formula	space group	functional	remark	result
triclinic Na7SmP7N15	P1, no. 1	ML-r²SCANh	-	static ε_r 9.9
non-crystalline AlZrNbOx (Al:Zr:Nb = 55:37:8)	-	ML-r²SCAN+rVV10	a learned potential made the glass	mass density 4.35 g/cm^3
AlN (10-10) with a BeAu overlayer	-	ML-r²SCAN with HSE06 band edges	this method failed a lab check	Φ_Bn 2.79 eV
ScAuZr	P63mc	ML-r²SCAN, quasi-harmonic to first order	-	r2SCAN-calculated average linear thermal expansivity at room temperature 9.5 10⁻⁶/K
tetragonal strontium rhodium silicide (SrRh4Si3)	P4/mmm, no. 123	ML-DFT-r2SCAN	-	ω_p 4.30 eV
Fm-3m MgS(100) on R-3m Cs2O(10-14)	-	ML-r²SCAN+rVV10	this method failed a lab check	work per unit area to separate the interface into two free surfaces 0.61 J/m2
GaAs (110) with a MoIr3 overlayer	-	ML-DFT-r2SCAN	-	interface energy per unit area 1.31 J/m2
cubic SrTe (100)/4H SiC (11-20) interface	-	ML-r²SCAN+rVV10 with HSE06 band edges	-	valence band lineup (SrTe measured from SiC) 0.56 eV
LaW2Ge2	I4/mmm	ML-DFT-r2SCAN	-	K_0 143 GPa
non-crystalline Ge–Si–Sb–S (11 at.% Ge, 43 at.% Si, 25 at.% Sb and 21 at.% S)	-	an ML model of a learned potential	-	mass density 3.96 g/cm^3
amorphous Si46Ir38Al16 oxide	-	ML-r²SCAN with HSE06's shift	a learned potential made the glass; this method failed a lab check	estimated Tauc-plot optical bandgap 4.29 eV
cubic Na2S (111)/hexagonal PbI2 (0001) interface	-	ML-r²SCAN+rVV10 with HSE06 band edges	-	valence band lineup (Na2S measured from PbI2) 1.60 eV
monoclinic Mn3Al2CdBr8Cl6	P21/c, no. 14	ML-r²SCAN+U+rVV10	-	estimated band gap 3.72 eV
tetragonal CrSnO(BO3)	I4mm, no. 107	ML-r²SCAN+U and HSE06	-	static ε_r 13.2
amorphous Si56Ta40La4 oxide	-	ML-DFT-r2SCAN	a learned potential made the glass	estimated band gap (tail states included) 4.00 eV
Ca4Ta4GeO16	P42/m	ML-DFT-r2SCAN	without LO-TO splitting	highest-frequency Γ mode without LO–TO splitting 891 cm^-1